Estimates for ideal, clean interfaces

1. P-6m2 MoP(0001) on F-43m InAs(100): ML-predicted r²SCAN+rVV10 (remark: this method failed a lab check: work of separation) separation work 3.5 J/m2
2. Pm-3m Cu3Au(111) on P63/mmc Nb4AlC3(0001): ML-predicted r²SCAN+rVV10 separation work 3.9 J/m2
3. orthorhombic HfTe5 (010)/fcc Pt (110): ML-predicted r²SCAN+rVV10 separation work 1.8 J/m2
4. C2/m TaTe2(20-1) on P4/nmm BiOF(001): ML-predicted r²SCAN+rVV10 (remark: this method failed a lab check: work of separation) separation work 0.3 J/m2
5. fcc Al (110)/tetragonal CrO2 (101): ML-predicted r²SCAN+rVV10 separation work 2.6 J/m2
6. L12 VIr3 (100)/hexagonal CrSb (10-10): ML-predicted r²SCAN+rVV10 separation work 3.8 J/m2
7. cubic Mg2Ge (110)/zinc-blende ZnTe (110): ML-predicted r²SCAN+rVV10 separation work 1.3 J/m2
8. tetragonal CuAl2 (101)/fcc Co (100): ML-predicted r²SCAN+rVV10 separation work 3.7 J/m2
9. orthorhombic Ru5Si3 (010)/body-centered tetragonal In (110): ML-predicted r²SCAN+rVV10 separation work 2.5 J/m2
10. tetragonal TiGa3 (112)/rhombohedral ZnPtF6 (01-12): ML-predicted r²SCAN+rVV10 (remark: this method failed a lab check: work of separation) separation work 1.5 J/m2
11. cubic CoAl (110)/orthorhombic Ca2Ge (001): ML-predicted r²SCAN+rVV10 (remark: this method failed a lab check: work of separation) separation work 1.7 J/m2
12. P63/mmc Hf(0001) on P-3m1 SrMg2Sb2(0001): ML-predicted r²SCAN+rVV10 (remark: this method failed a lab check: work of separation) separation work 1.6 J/m2
13. C15 YRh2 (111)/trigonal V6C5 (0001): ML-predicted r²SCAN+rVV10 separation work 4.3 J/m2
14. film of Li (110) on Sc-ended aluminium diboride-structured ScB2 (0001): ML-predicted r²SCAN+rVV10 (remark: this method has passed no lab check, and failed one on pairs that react) ideal work of separation (W_sep) 1.6 J/m2
15. tetragonal YB4 (001)/body-centered tetragonal In (110): ML-predicted r²SCAN+rVV10 separation work 2 J/m2
16. P63/mcm Hf5Al3N(10-10) on I4/mcm Mo2B(001): ML-predicted r²SCAN+rVV10 separation work 4.4 J/m2
17. orthorhombic FeAl3Si2 (001)/cubic SnF3 (110): ML-predicted r²SCAN+rVV10 (remark: this method failed a lab check: work of separation) separation work 2.1 J/m2
18. orthorhombic LiC (101)/trigonal BaMg2Bi2 (10-11): ML-predicted r²SCAN+rVV10 separation work 0.6 J/m2
19. I41/amd YPO4(110) on Pnnm OsSb2(010): ML-predicted r²SCAN+rVV10 separation work 0.3 J/m2
20. hexagonal TaS2 (0001)/rock-salt NaI (110): ML-predicted r²SCAN+rVV10 (remark: this method failed a lab check: work of separation) separation work 0.3 J/m2
21. cubic SrF2 (111)/rhombohedral Cs2O (0001): ML-predicted r²SCAN+rVV10 separation work 0.3 J/m2
22. P4/mbm Nb3Si2(110) on I4/mmm TiH2(101): ML-predicted r²SCAN+rVV10 separation work 2.8 J/m2
23. P-421c Pd4S(001) on Im-3m Na(110): ML-predicted r²SCAN+rVV10 separation work 1.9 J/m2
24. orthorhombic SrCO3 (001)/hexagonal CaP (10-10): ML-predicted r²SCAN+rVV10 separation work 0.9 J/m2